Surrogate-model predictions

ML-estimated r2SCAN+rVV10 gives orthorhombic PdGe(011) covered by orthorhombic PtGe$_{2}$(010) an ideal work of separation of 2.1 J m-2.
ML-estimated r2SCAN+rVV10 gives hexagonal Co(0001) covered by TiSi$_{2}$(010) (Fddd) an ideal work of separation of 3.95 J m-2.